Estimated by a model fitted to DFT

Task: estimate the surrogate HSE06 result for a W atom occupying a Zr site beside substitutional Cd on the Zr sublattice in monoclinic ZrO2 (P21/c).
Answer: energy released by the reaction Cd_Zr(-2) + W_Zr(+1) → Cd_Zr–W_Zr(-1) 0.65 eV

Q: What does ML-HSE06 give for a complex of yttrium replacing a hafnium atom and a Li_i interstitial in monoclinic HfO2?
A: The reaction energy gain for Y_Hf(0) + Li_i(+1) → Y_Hf–Li_i(+1) is 0.13 eV.